Estimates, from a fitted model

Columns: ML-estimated effective mass [m₀]; ML-estimated bulk modulus [gigapascals]; ML-estimated band gap energy [electronvolts]; ML-estimated enthalpy of formation ΔH_f [eV/atom]
thallium tantalum selenide (Tl₃TaSe₄): 0.84 22 1.8 -0.59
ordered In₀.₅Al₀.₅As: 0.085 68 1.6 -0.44
Pd₀.₀₁Pb₀.₉₉Se: 0.052 52 0.23 -0.49
Zn6P7: 0.352 80 1.3 -0.31
Cd₀.₈₀₅In₁.₇Cu₀.₃₄₅Sn₀.₁₅O₄: 0.284 160 2.7 -1.67
SrTlO₃: 0.54 120 1.9 -1.81
RbSmTe2: 0.491 28 2.2 -1.60
CrNdSe₃: 0.52 90 0.72 -1.43